At the ML-r²SCAN level, a (1 1 1)-oriented CaLaInSn surface (Pmmm) shows a work function of 3.31 eV.